# Learned estimates of DFT results for possibly hypothetical materials (not first-principles results)

compound & theory & remark & threshold-voltage change (ΔVTH) [V] \\
\hline
(Ra,Be)Ox-inserted amorphous SiO2/HfO2 (inserted cations: 75% Ra, 25% Be) & ML-r2SCAN & a learned potential made the glass; this method failed a lab check; the HfO2 is largely crystalline & -0.974 \\